{"compound": "Al₀.₆₂₅Ga₀.₃₇₅As₀.₄₃₇₅P₀.₅₆₂₅/In₀.₆₂₅Al₀.₃₇₅As, strained to GaAs (001)", "method": "ML-HSE06+SOC", "remark": "this method failed a lab check", "valence-band offset (Al₀.₆₂₅Ga₀.₃₇₅As₀.₄₃₇₅P₀.₅₆₂₅ minus In₀.₆₂₅Al₀.₃₇₅As) [eV]": -0.54}